Formula & Method & Remark & Valence offset (film less substrate) [eV] \\
\hline
ZrGeTe$_{4}$(010)/La$_{2}$GeI$_{2}$(0001) heterojunction & ML-r2SCAN+rVV10 with HSE06 band edges & - & 0.36 \\
Pnma GdGaO3(100) on F-43m HfPdSn(110) & ML-r2SCAN+rVV10 with HSE06 band edges & 4f levels left out & -3.87 \\
CaCl$_{2}$(110)/GeSb$_{2}$Te$_{4}$(0001) heterojunction & ML-r2SCAN+rVV10 with HSE06 band edges & - & -4.03 \\
PrOBr(001)/cubic LaAlO$_{3}$(110) heterojunction & ML-r2SCAN+rVV10 with HSE06 band edges & 4f levels left out & -0.34 \\
SrTiO$_{3}$(110)/PbBrF(001) heterojunction & ML-r2SCAN+rVV10 with HSE06 band edges & - & 0.21 \\
hexagonal GaN(10-10)/Cu$_{3}$VS$_{4}$(110) heterojunction, fit 2 & ML-r2SCAN+rVV10 with HSE06 band edges & - & -0.88 \\
MgSe$_{2}$(100)/InF$_{3}$(11-20) heterojunction & ML-r2SCAN+rVV10 with HSE06 band edges & - & 5.04 \\
P63/mmc MoTe2(0001) on P2/c InNbO4(110) & ML-r2SCAN+rVV10 with HSE06 band edges & - & 2.63 \\
Li$_{3}$PO$_{4}$(101)/Cu$_{2}$ZnGeTe$_{4}$(100) heterojunction & ML-r2SCAN+rVV10 with HSE06 band edges & - & -3.07 \\
RbGeI$_{3}$(110)/trigonal La$_{2}$O$_{3}$(0001) heterojunction & ML-r2SCAN+rVV10 with HSE06 band edges & - & 1.87 \\
SnF$_{4}$(001)/AgAlTe$_{2}$(110) heterojunction & ML-r2SCAN+rVV10 with HSE06 band edges & - & -5.19 \\
Ca$_{2}$PI(10-14)/Ge$_{2}$ON$_{2}$(110) heterojunction & ML-r2SCAN+rVV10 with HSE06 band edges & - & 2.31 \\
BaHfN$_{2}$(001)/Ba$_{2}$ZnSb$_{2}$(010) heterojunction & ML-r2SCAN+rVV10 with HSE06 band edges & - & -0.86 \\
tetragonal HfO$_{2}$(100)/Ga$_{2}$Se$_{3}$(010) heterojunction & ML-r2SCAN+rVV10 with HSE06 band edges & - & -2.87 \\
InGaP$_{2}$(100) [zincblende (110)]/BaTiF$_{6}$(10-10) heterojunction & ML-r2SCAN+rVV10 with HSE06 band edges & - & 5.59 \\
LiF(100)/ScAlN$_{2}$(110) [wurtzite (10-10)] heterojunction, fit 3 & ML-r2SCAN+rVV10 with HSE06 band edges & - & -5.00 \\
CoCr$_{2}$O$_{4}$(110)/cubic C(110) heterojunction, fit 3 & ML-r2SCAN+rVV10 with HSE06 band edges & - & -0.30 \\
cubic ZnS(100)/GaAs(100) heterojunction & ML-r2SCAN+rVV10 with HSE06 band edges & - & -1.33 \\
HfS$_{2}$(0001)/IrF$_{3}$(10-14) heterojunction, fit 2 & ML-r2SCAN+rVV10 with HSE06 band edges & - & -0.41 \\
hexagonal ZnS(10-10) [4H polytype]/Sr$_{3}$SiO$_{5}$(101) heterojunction & ML-r2SCAN+rVV10 with HSE06 band edges & - & 0.66 \\
Fm-3m Na2S(111) on I-42d CuGaSe2(110) & ML-r2SCAN+rVV10 with HSE06 band edges & - & -0.90 \\
cubic ZrO$_{2}$(111)/BaI$_{2}$(001) heterojunction & ML-r2SCAN+rVV10 with HSE06 band edges & - & -1.79 \\
C2/c Nb2O5(100) on R-3c Al2O3(01-12), fit 3 & ML-r2SCAN+rVV10 with HSE06 band edges & - & 0.32 \\
ilmenite-type CaSnO$_{3}$(10-14)/Na$_{2}$S(111) heterojunction & ML-r2SCAN+rVV10 with HSE06 band edges & - & -1.75 \\